Estimated by a model fitted to DFT

{"formula": "Pm-3m HoTl(111) on R-3m MgB9N(0001)", "xc": "surrogate r²SCAN+rVV10", "remark": "this method failed a lab check: work of separation", "work of separation W_sep [J/m²]": 2.79}